Machine-learning estimates, not calculations

cubic BaS (100)/rhombohedral Th₃N₄ (0001) by ML-predicted r2SCAN+rVV10 -> work per unit area to separate the interface into two free surfaces 0.7 J/m^2
monoclinic MoO₂ (100)/hexagonal YCuO₂ (101̄0) by ML-predicted r2SCAN+rVV10 (remark: this method failed a lab check: work of separation) -> work per unit area to separate the interface into two free surfaces 1.18 J/m^2
Li (110) deposited on C54-type TiSi₂ (010) by ML-predicted r2SCAN+rVV10 (remark: this method has passed no lab check, and failed one on pairs that react) -> reversible work per unit area to separate the interface into two free surfaces 1.84 J/m^2
Fddd TiSi2(001) on F-43m CuBr(100) by ML-predicted r2SCAN+rVV10 (remark: this method failed a lab check: work of separation) -> work per unit area to separate the interface into two free surfaces 1.33 J/m^2
cubic BaZrO₃ (110)/pyrite-type PtAs₂ (110) by ML-predicted r2SCAN+rVV10 -> work per unit area to separate the interface into two free surfaces 1.28 J/m^2
tetragonal BaHI (001)/rhombohedral ScAlCO (011̄2) by ML-predicted r2SCAN+rVV10 -> work per unit area to separate the interface into two free surfaces 0.26 J/m^2
hexagonal Re (0001)/orthorhombic InS (100) by ML-predicted r2SCAN+rVV10 (remark: this method failed a lab check: work of separation) -> work per unit area to separate the interface into two free surfaces 1.79 J/m^2
trigonal Sb₂Te (0001)/D0a Cu₃Al (100) by ML-predicted r2SCAN+rVV10 -> work per unit area to separate the interface into two free surfaces 1.16 J/m^2
K(110) on YTaO4(010) (M′-fergusonite structure) by ML-predicted r2SCAN+rVV10 (remark: this method failed a lab check: a work of adhesion's change between two substrates) -> reversible work per unit area to separate the interface into two free surfaces 0.64 J/m^2
Li(110) on RuB2(210) (ruthenium diboride structure) by ML-predicted r2SCAN+rVV10 (remark: this method has passed no lab check, and failed one on pairs that react) -> reversible work per unit area to separate the interface into two free surfaces 2.7 J/m^2
cubic PbSe (111)/scheelite-type CaWO₄ (001) by ML-predicted r2SCAN+rVV10 -> work per unit area to separate the interface into two free surfaces 0.31 J/m^2
Fm-3m Au(100) on P-31m SrSb2O6(10-12) by ML-predicted r2SCAN+rVV10 (remark: this method failed a lab check: work of separation) -> work per unit area to separate the interface into two free surfaces 0.87 J/m^2
F-43m AlAs(110) on P-3m1 CaMg2Bi2(0001) by ML-predicted r2SCAN+rVV10 -> work per unit area to separate the interface into two free surfaces 0.82 J/m^2
Rh(001) on SnO(001) (litharge structure) by ML-predicted r2SCAN+rVV10 (remark: this method failed a lab check: a work of adhesion's change between two substrates) -> reversible work per unit area to separate the interface into two free surfaces 2.38 J/m^2
Pm-3m YAg(111) on Fm-3m Mg2Ge(110) by ML-predicted r2SCAN+rVV10 (remark: this method failed a lab check: work of separation) -> work per unit area to separate the interface into two free surfaces 1.89 J/m^2
cubic HgF₂ (100)/trigonal AgScSe₂ (101̄2) by ML-predicted r2SCAN+rVV10 -> work per unit area to separate the interface into two free surfaces 1.43 J/m^2
tetragonal Hf₂Ge (112)/trigonal MgCl₂ (0001) by ML-predicted r2SCAN+rVV10 (remark: this method failed a lab check: work of separation) -> work per unit area to separate the interface into two free surfaces 0.34 J/m^2
hexagonal MgTe (101̄0)/rhombohedral NaHF₂ (112̄0) by ML-predicted r2SCAN+rVV10 -> work per unit area to separate the interface into two free surfaces 0.48 J/m^2
tetragonal Ba₂PbO₄ (112)/monoclinic Nb₂O₅ (001) by ML-predicted r2SCAN+rVV10 -> work per unit area to separate the interface into two free surfaces 1.59 J/m^2
hexagonal Mo₂GaC (101̄2)/hexagonal MoTe₂ (0001) by ML-predicted r2SCAN+rVV10 (remark: this method failed a lab check: work of separation) -> work per unit area to separate the interface into two free surfaces 0.94 J/m^2
P63/mmc Hf(0001) on Im-3m Li(110) by ML-predicted r2SCAN+rVV10 -> work per unit area to separate the interface into two free surfaces 1.88 J/m^2
hexagonal Zr₃Al₃C₅ (0001)/tetragonal CuInSe₂ (101) by ML-predicted r2SCAN+rVV10 (remark: this method failed a lab check: work of separation) -> work per unit area to separate the interface into two free surfaces 1.8 J/m^2
orthorhombic PtSi (011)/body-centered cubic Mo (100) by ML-predicted r2SCAN+rVV10 -> work per unit area to separate the interface into two free surfaces 4.37 J/m^2
I4/m Nb5Te4(110) on Fm-3m ThN(100) by ML-predicted r2SCAN+rVV10 -> work per unit area to separate the interface into two free surfaces 1.35 J/m^2
orthorhombic InOF (101)/monoclinic BaBiO₃ (010) by ML-predicted r2SCAN+rVV10 -> work per unit area to separate the interface into two free surfaces 1.49 J/m^2
hexagonal WC (101̄0)/tetragonal MoO₂ (100) by ML-predicted r2SCAN+rVV10 -> work per unit area to separate the interface into two free surfaces 1.49 J/m^2
hexagonal PtSn (101̄0)/face-centered cubic Al (111) by ML-predicted r2SCAN+rVV10 -> work per unit area to separate the interface into two free surfaces 1.95 J/m^2
pyrite-type PdSb₂ (100)/tetragonal YSi₂ (001) by ML-predicted r2SCAN+rVV10 -> work per unit area to separate the interface into two free surfaces 1.17 J/m^2
cubic VH₂ (110)/hexagonal Si₃N₄ (112̄0) by ML-predicted r2SCAN+rVV10 (remark: this method failed a lab check: work of separation) -> work per unit area to separate the interface into two free surfaces 2.62 J/m^2
cubic LaPd₃ (110)/orthorhombic P₂O₅ (100) by ML-predicted r2SCAN+rVV10 (remark: this method failed a lab check: work of separation) -> work per unit area to separate the interface into two free surfaces 0.85 J/m^2
tetragonal Zr₂Si (001)/body-centered cubic Mo (100) by ML-predicted r2SCAN+rVV10 -> work per unit area to separate the interface into two free surfaces 4.55 J/m^2
orthorhombic YF₃ (010)/β-SiB₃ (100) by ML-predicted r2SCAN+rVV10 -> work per unit area to separate the interface into two free surfaces 1.15 J/m^2